| crystal | symmetry | method | result |
|---|---|---|---|
| BaZn₂MnTe₄ | Cmcm | ML-r2SCAN+rVV10 | cohesive energy with spin-orbit coupling 3.09 eV/atom |
| HgAl₂Se₄ | I4̄2m | ML-r2SCAN | density 5.22 g/cm³ |